NaSbO(OH)4 [P-1]
functional: ML-DFT-r2SCAN
electronic permittivity: 2.66

Hf$_{18.8}$Nb$_{9.4}$Ga$_{4.2}$O$_{67.5}$ glass
functional: ML-r²SCAN+rVV10
remark: a learned potential made the glass
formation energy: -3.27 eV/atom

Bi$_{16}$Ag$_{2}$Cu$_{6}$Fe$_{3}$Li [Amm2]
functional: ML-r²SCAN+U
predicted band gap: 0.00 eV

Dy$_{3}$Hf$_{2}$Al$_{2}$B$_{12}$Ru$_{4}$ [Cmce]
functional: ML-DFT-r2SCAN
plasma frequency: 2.06 eV

crystalline Os$_{3}$Al/a-HfO$_{2}$, with 7 interfacial O atoms per nm²
functional: ML-DFT-r2SCAN
remark: a learned potential made the glass; this method failed a lab check
effective work function: 4.76 eV

AlMgAsS [R3m], Cr substitutional on Al (Cr$_{\mathrm{Al}}$)
functional: ML-DFT-HSE06
remark: further charges may be stable
transition level above valence band (+1/0): 0.34 eV

intermetallic Cu$_{2}$TiSn [Fm$\bar{3}$m], (111)-oriented surface
functional: ML-DFT-r2SCAN
work function: 4.75 eV

zirconium titanium oxide (ZrTi$_{2}$O$_{2}$) [Cmmm]
functional: ML-DFT-r2SCAN
predicted band gap: 0.00 eV

HfSi$_{2}$(101) (C49 structure) with a W(110) overlayer
functional: ML-r²SCAN+rVV10
remark: this method failed a lab check
work of separation: 4.21 J/m²

Zn4Ga3B3O13 [P-43n], (311) surface
functional: ML-DFT-r2SCAN
ionization potential: 6.70 eV

K(110) on YVO4(100) (zircon structure)
functional: ML-r²SCAN+rVV10
remark: this method failed a lab check
work of separation: 0.73 J/m²

La$_{5}$SbSe$_{4}$ [I4/mmm]
functional: ML-DFT-HSE06
predicted band gap: 0.00 eV

platinum selenide (Pt$_{3}$Se$_{2}$) [Cmce]
functional: ML-DFT-r2SCAN
shear modulus: 41.7 GPa

a-Ga$_{0.8}$Sm$_{0.2}$O$_{1.5}$/monolayer WS$_{2}$
functional: ML-r²SCAN with hybrid band edges
remark: a learned potential made the glass; this method failed a lab check; 4f levels left out
electron barrier: 0.56 eV

gold indium telluride (AuInTe) [P2$_{1}$3], In–Te antisite pair, charge: 0
functional: ML-r²SCAN+rVV10
energy to exchange two nearby atoms: 1.05 eV

lanthanum scandium telluride (La$_{4}$ScTe$_{5}$) [R$\bar{3}$m]
functional: ML-DFT-r2SCAN
bulk modulus: 60 GPa

ScPd on O-terminated diamond(110)
functional: ML-r²SCAN with HSE06 band edges
remark: this method failed a lab check
electron barrier: 3.68 eV

lapieite (NiCuSbS$_{3}$), Cu self-interstitial (Cu$_{\mathrm{i}}$)
functional: ML-DD-RSH-CAM
remark: further charges may be stable
transition level above valence band (+1/0): 1.08 eV

Al2V11Co4C6 [Fmm2], (100) surface
functional: ML-DFT-r2SCAN
work function: 4.39 eV

antimony-tellurium glass (7 at.% Sb and 93 at.% Te)
functional: ML-r²SCAN+rVV10
remark: a learned potential made the glass
Young's modulus: 19.6 GPa

defect chalcopyrite zinc indium selenide, Se on the Zn site (Se$_{\mathrm{Zn}}$)
functional: ML-DD-RSH-CAM
remark: further charges may be stable
transition level above valence band (+1/0): 0.74 eV

Sr4BaO5 [I4/m]
functional: ML-r²SCAN+rVV10
formation energy: -2.99 eV per atom

chromic anhydride (CrO$_{3}$) [R3c]
functional: ML-GW (G0W0@r²SCAN)
predicted band gap: 3.90 eV

rubidium cadmium chloride (Rb$_{4}$CdCl$_{6}$) [R$\bar{3}$c]
functional: ML-DFT-HSE06
electronic permittivity: 2.54